Surrogate-model predictions

Compound	Method	Remark	W_sep [J/m2]
Pnma NiGe(001) on Pnma SrCO3(100)	estimated r2SCAN+rVV10	this method failed a lab check: work of separation	0.6
GaSb(100)/AgIn5Se8(001) interface	estimated r2SCAN+rVV10	-	0.6
ZrB2(10-11)/ErSb(100) interface	estimated r2SCAN+rVV10	-	1.8
YB12(100)/AlGaN2(100) [wurtzite (11-20)] interface	estimated r2SCAN+rVV10	this method failed a lab check: work of separation	3.5
NdMg2(111)/NbC(100) interface	estimated r2SCAN+rVV10	-	2.2
I4/mmm TiAl3(101) on I4/mmm WSi2(110)	estimated r2SCAN+rVV10	-	3.7
bcc W(110)/YGe3(021) interface	estimated r2SCAN+rVV10	-	3.5
Ni5Ge3(100)/cubic C(110) interface	estimated r2SCAN+rVV10	this method failed a lab check: work of separation	3.8
P63/mmc Hf2S(0001) on P213 RhSi(111)	estimated r2SCAN+rVV10	-	5.1
WTe2(001)/ZnGeN2(010) interface	estimated r2SCAN+rVV10	this method failed a lab check: work of separation	0.4
trigonal Pr2O3(0001)/Ag2GeS3(010) interface	estimated r2SCAN+rVV10	-	1
TiB(101)/PrMg2(111) interface	estimated r2SCAN+rVV10	-	2.8
R-3c Ti2O3(01-12) on P42/mnm Ti2N(110)	estimated r2SCAN+rVV10	-	2.8
ErAs(100)/Fe(100) interface	estimated r2SCAN+rVV10	-	2.8
SrGd2O4(001)/InOF(011) interface	estimated r2SCAN+rVV10	-	1.6
BaNbO3(100)/SrHfO3(101) interface	estimated r2SCAN+rVV10	this method failed a lab check: work of separation	2.9